Estimates from a network trained on simulations

When In0.125Al0.625Ga0.25N/In0.125Ga0.875N on GaN(0001) is calculated with ML-HSE06 with spin–orbit coupling (remark: this method failed a lab check), the CBO (In0.125Ga0.875N − In0.125Al0.625Ga0.25N) is -0.68 eV.